{"formula": "SnSb3", "sg": "R3m", "xc": "ML-DFT-r2SCAN", "shear modulus [GPa]": 18.1}
{"formula": "K3LiP2O7", "sg": "C2221", "xc": "ML-DFT-HSE06", "ΔEf [eV/atom]": -2.38}
{"formula": "SrNd2Ga2O7", "sg": "C2/c", "xc": "ML-DFT-r2SCAN", "ε_elec from r2SCAN": 3.80}
{"formula": "Ba3NiO4", "sg": "R-3", "xc": "ML-r2SCAN+U", "average linear thermal expansion coefficient at room temperature [10⁻⁶/K]": 16.1}
{"formula": "ScZr2TlP5", "sg": "Immm", "xc": "ML-DFT-r2SCAN", "ΔEf [eV/atom]": -0.95}
{"formula": "Mg2TaN3", "sg": "Cmc21", "xc": "ML-DFT-HSE06", "predicted E_gap [eV]": 4.25}
{"formula": "Ba2YCu3O6F", "sg": "Pmmm", "xc": "ML-r2SCAN+U", "ΔEf [eV/atom]": -2.29}
{"formula": "NiBi2/AlGaAs2 (001) interface", "xc": "ML-r2SCAN with HSE06 band edges", "remark": "this method failed a lab check", "n-SBH [eV]": 1.02}
{"formula": "PaCo3O6", "sg": "R3", "xc": "ML-r2SCAN+U", "compression modulus [GPa]": 192}
{"formula": "amorphous Si36Al31Ta21Y12 oxide", "xc": "ML-DFT-r2SCAN", "remark": "a learned potential made the glass", "energy of formation per atom [eV/atom]": -3.08}
{"formula": "cubic LaRh2 (111) on a tetragonal PaAs2 (001) substrate", "xc": "ML-r2SCAN+rVV10", "remark": "this method failed a lab check", "W_sep [J m-2]": 2.41}
{"formula": "Be3Si in contact with a-ZrO2", "xc": "ML-DFT-r2SCAN", "remark": "a learned potential made the glass; this method failed a lab check", "effective workfunction Φ_eff [eV]": 3.63}